{"formula": "Mo", "sg": "Im-3m", "case": "dilute Ge solute", "xc": "ML-r²SCAN", "heat of solution from its element [eV]": -0.04}
{"formula": "Pt", "sg": "Fm-3m", "case": "dilute Sb solute", "xc": "ML-r²SCAN", "heat of solution from its element [eV]": -0.57}
{"formula": "face-centered cubic gold", "case": "isolated Mn solute atom", "xc": "ML-r²SCAN", "heat of solution from its element [eV]": -0.88}
{"formula": "fcc palladium", "case": "isolated Ge solute atom", "xc": "ML-r²SCAN", "heat of solution from its element [eV]": -1.45}
{"formula": "bcc chromium", "case": "isolated S solute atom", "xc": "ML-r²SCAN", "heat of solution from its element [eV]": 1.29}
{"formula": "cubic scandium (Sc)", "sg": "Fm-3m", "case": "isolated Ir solute atom", "xc": "ML-r²SCAN", "heat of solution from its element [eV]": -1.87}
{"formula": "body-centered cubic nickel", "case": "isolated Sc solute atom", "xc": "ML-r²SCAN", "heat of solution from its element [eV]": -0.88}
{"formula": "rhombohedral antimony (Sb)", "sg": "R-3m", "case": "isolated Pd solute atom", "xc": "ML-r2SCAN+rVV10", "heat of solution from its element [eV]": 0.13}
{"formula": "hexagonal ruthenium (Ru)", "sg": "P63/mmc", "case": "isolated Ba solute atom", "xc": "ML-r²SCAN", "heat of solution from its element [eV]": 6.11}
{"formula": "cubic manganese (Mn)", "sg": "I-43m", "case": "isolated In solute atom", "xc": "ML-r²SCAN", "heat of solution from its element [eV]": -0.15}